Machine-learning estimates for possibly hypothetical materials

Crystal	Symmetry	Case	Theory	Remark	Ionization energy [eV]
SiOS	P212121	(101) surface	ML-r2SCAN+rVV10	-	6.55
cubic NbBiK$_{2}$O$_{6}$	Fm-3m, No. 225	(210) slab	ML-r2SCAN	-	5.05
cubic LiSbS$_{2}$	Fd-3m, No. 227	(100) slab	ML-r2SCAN+rVV10	-	4.81
orthorhombic Be$_{13}$Cu$_{2}$Se$_{14}$	P222$_{1}$, No. 17	(170) slab	ML-r2SCAN+rVV10	-	5.24
CsTaFe2O6	Pmn21	(010) surface	ML-r2SCAN	-	4.25
orthorhombic NpGd$_{2}$N$_{4}$	Pbam, No. 55	(010) slab	ML-r2SCAN	-	3.10
monoclinic GaPtS	P2$_{1}$, No. 4	(001) slab	ML-r2SCAN	-	5.45
orthorhombic ordered AlTe$_{0.5}$S$_{2.5}$	Pnma, No. 62	(100) slab	ML-r2SCAN+rVV10	-	6.05
monoclinic PtPb$_{2}$Cl$_{6}$	P2$_{1}$/c, No. 14	(11-3) slab	ML-r2SCAN+rVV10	-	6.86
monoclinic In$_{5}$KSe$_{8}$	C2/m, No. 12	(20-1) slab	ML-r2SCAN	-	4.96
trigonal CrV$_{2}$O$_{8}$	P-3m1, No. 164	(10-16) slab	ML-r2SCAN+D4	-	8.61
trigonal Nd$_{6}$O$_{7}$Se$_{2}$	P-3m1, No. 164	(0001) slab	ML-r2SCAN	4f levels left out	4.87
rhombohedral MgSrSe$_{2}$	R-3m, No. 166	(10-14) slab	ML-r2SCAN	-	4.88
orthorhombic SnAg$_{2}$BaSe$_{2}$S$_{2}$	Ama2, No. 40	(100) slab	ML-r2SCAN	-	4.68
RbK2LiGe2Si2	Pnma	(001) surface	ML-r2SCAN	-	2.48
MgGa2Br8	C2/m	(110) surface	ML-r2SCAN+rVV10	-	7.49